# Surrogate-model predictions for known or invented materials

Formula & Space group & Case & Method & Remark & Result \\
\hline
ZrSiS/ML MoSSe (Se side down) & - & - & ML-r2SCAN+rVV10 & - & unrelaxed work of separation 0.30 J/m² \\
Ta-Zr-Al compound TaZr$_{12}$Al$_{3}$ & Pmmm & (102) facet & ML-DFT-r2SCAN & - & work function 3.58 eV \\
ThTiN2 & Pmma & - & ML-DFT-HSE06 & - & estimated band gap 0.00 eV \\
Th-Tc-Co compound Th$_{2}$TcCo$_{3}$ & C2/m & (023) facet & ML-DFT-r2SCAN & - & surface energy 1.55 J/m² \\
ZnSb(010)/InP(111)B heterojunction, coincidence cell 2 & - & - & ML-r2SCAN+rVV10 with HSE06 band edges & - & valence offset (film less substrate) 0.65 eV \\
gold tin phosphide (Au$_{3}$SnP$_{7}$) & P2$_{1}$/m & O dopant on a P site, at the allowed chemical potentials that minimize its formation energy & ML-r2SCAN with HSE06 band edges & further charges may be stable & formation energy with Fermi level in mid gap 2.33 eV \\
amorphous 32.3La$_{2}$O$_{3}$·29Al$_{2}$O$_{3}$·38.7SiO$_{2}$ & - & - & ML-DFT-HSE06 & a learned potential made the glass & estimated gap with tail states 5.47 eV \\
K3CaFe2(PO4)3 & Cmcm & - & ML-r2SCAN+U & without LO-TO splitting & highest zone-center phonon 1154 cm⁻¹ \\
rock salt-structured ZrN(001) with a Pt(111) overlayer & - & - & ML-r2SCAN+rVV10 & this method failed a lab check & work of separation 3.94 J/m² \\
NaMgBiGe$_{3}$O$_{3}$F$_{12}$ & Cc & - & ML-r2SCANh & - & electronic permittivity 2.40 \\
Zr$_{30}$BeIn$_{4}$CBi$_{18}$ & P$\bar{3}$1m & (10$\bar{1}$1) facet & ML-DFT-r2SCAN & - & surface energy 1.13 J/m² \\
Ga$_{0.0625}$In$_{0.9375}$P–AlSb$_{0.8125}$As$_{0.1875}$ heterointerface grown on InAs(110) & - & - & ML-HSE06+SOC & this method failed a lab check & electron barrier from the first layer into the second 1.08 eV \\
LiVO(SbO$_{4}$) & P2$_{1}$2$_{1}$2$_{1}$ & - & ML-r2SCAN+U & without LO-TO splitting & highest zone-center phonon 919 cm⁻¹ \\
barium yttrium nickel oxide (Ba$_{5}$Y$_{8}$Ni$_{4}$O$_{21}$) & I4/m & - & ML-r2SCAN+U & - & hole mass 3.7 m_e \\
Nb$_{2}$SiO$_{7}$ & P2 & - & ML-r2SCAN+rVV10 & - & estimated band gap 2.98 eV \\
Al0.625Ga0.375As/Si0.125Ge0.875 on Ge(001) & - & - & ML-HSE06+SOC & this method failed a lab check & hole barrier from the first layer into the second -0.88 eV \\